A fitted model's guesses for materials that may not exist.

| Formula | Space group | Case | Method | Remark | Result |
|---|---|---|---|---|---|
| Ca3La3As8Pd8 (101) | Imm2 | - | ML-r2SCAN meta-GGA | - | work function 3.86 eV |
| NbAlSnF10 | P21/m | - | ML-HSE06 hybrid DFT | - | electronic permittivity 2.52 |
| Cs3Na2PuCl9 | P-3m1 | - | ML-r²SCAN+rVV10 | - | hole mass 4.9 m_e |
| Mn3Cr | P-4m2 | - | ML-r2SCAN meta-GGA | - | mean linear thermal expansion at 300 K 16.3 ppm/K |
| Pmc21 InGaN2(100) [wurtzite (11-20)] covered by P-31m Li2ZrF6(10-10) | - | - | ML-r²SCAN+rVV10 with HSE06 band edges | - | valence offset (film less substrate) -5.46 eV |
| P4/nmm BaHCl(101) covered by Fd-3m YRh2(110) | - | - | ML-r²SCAN+rVV10 with HSE06 band edges | this method failed a lab check | electron barrier 1.24 eV |
| bilayer Sr2CuO2Cl2 | - | - | ML-r²SCAN+rVV10 | this method failed a lab check | work of separation 0.332 J/m² |
| a-Te0.48Ge0.22Se0.2Cr0.1 | - | - | ML-r2SCAN meta-GGA | a learned potential made the glass | static dielectric constant 19.2 |
| monolayer GaS/Pb(111) | - | - | ML-r²SCAN+rVV10 | - | unrelaxed work of separation 0.30 J/m² |
| Rb6Si2O7 | P21/c | - | ML-r²SCAN+rVV10 | - | formation energy -2.38 eV per atom |
| PtSn2/BP(001) contact | - | - | ML-r2SCAN meta-GGA | - | interface energy 0.99 J/m² |
| YRhGa3 | Pm-3m | (210) surface | ML-r²SCAN+rVV10 | - | work function 3.95 eV |